According to ML-r²SCAN, SrMgPF [P4/nmm] has an electronic part of the relative permittivity (εel) of 5.1. At the ML-r²SCAN level, Ba1 Ga4 O7 [Fdd2, orthorhombic] shows an electronic part of the relative permittivity (εel) of 3.2. According to ML-r²SCAN, Ba3 O4 [Pnnm, orthorhombic] has a r2SCAN electronic dielectric constant of 3.8. According to ML-r²SCAN, O7 Sc2 Sn2 [C2/m, monoclinic] has a r2SCAN electronic dielectric constant of 3.7. According to ML-r2SCAN and r2SCAN+rVV10, Bi2 Pb1 S4 [R-3m, rhombohedral] has an electronic part of the relative permittivity (εel) of 13. At the ML-HSE06 level, As1 O7 Sr2 V1 [P-1, triclinic] shows an electronic part of the relative permittivity (εel) of 3.1. According to ML-HSE06, BaTiTeS6 [P312] has an electronic part of the relative permittivity (εel) of 7.2. According to ML-HSE06, In1 Mn1 Te3 Y1 [Cmcm, orthorhombic] has an electronic part of the relative permittivity (εel) of 9. At the ML-HSE06, on the structure from r2SCAN+U level, Co1 Hf1 O4 [P2/c, monoclinic] shows an electronic part of the relative permittivity (εel) of 7.2. At the ML-HSE06, on the structure from r2SCAN+U level, Mn2 O12 Pb3 W2 [P1, triclinic] shows an electronic part of the relative permittivity (εel) of 5.5. According to ML-r²SCAN, B1 Ba1 F5 [Amm2, orthorhombic] has an electronic part of the relative permittivity (εel) of 2.0. At the ML-HSE06 level, Ca2 Mg2 Mo1 O9 Si1 [Cc, monoclinic] shows an electronic part of the relative permittivity (εel) of 3.3. At the ML-r²SCAN level, Eu3 O7 Ru1 [Cmc2_1, orthorhombic] shows a r2SCAN electronic dielectric constant of 6.5. At the ML-HSE06 level, Cd1 Mg3 O4 [P-43m, cubic] shows an electronic part of the relative permittivity (εel) of 3.1. According to ML-r2SCAN+U and HSE06, La6 O12 Pd2 Zn1 [Cmcm, orthorhombic] has an electronic part of the relative permittivity (εel) of 4.9. At the ML-r²SCAN level, F7 Kr1 Sb1 [P2_1/c, monoclinic] shows a r2SCAN electronic dielectric constant of 2.1. At the ML-r²SCAN level, La6 O10 [P-1, triclinic] shows an electronic part of the relative permittivity (εel) of 4.2. At the ML-HSE06, on the structure from r2SCAN level, PH10C4NO [P1, triclinic] shows an electronic contribution to the relative permittivity at the HSE06 level of 2.4. According to ML-r²SCAN, Ag1 Cu15 Mo8 O32 [C2, monoclinic] has a r2SCAN electronic dielectric constant of 5.7. According to ML-r2SCAN+U and HSE06, MgWO4 [Pnma] has an electronic part of the relative permittivity (εel) of 3.0. At the ML-r²SCAN level, F6 Ni2 Sr1 [P-31m, trigonal] shows an electronic part of the relative permittivity (εel) of 2.3. According to ML-r²SCAN, Ag3 Sc1 Te3 [R-3, rhombohedral] has a r2SCAN electronic dielectric constant of 12. At the ML-HSE06 level, Co6 Cu2 I6 O16 Pb2 Sr9 [P-1, triclinic] shows an electronic part of the relative permittivity (εel) of 4.4. At the ML-r²SCAN level, Cr1 O4 Ta1 [C2/m, monoclinic] shows a r2SCAN electronic dielectric constant of 4.8.